Machine-learning estimates, not calculations

estimated HSE06 run on β-Ga2O3, Co_i-O_i pair finished: binding energy (positive if they attract) (Co_i(+1) + O_i(-2) → Co_i–O_i(-1)) = 1.45 eV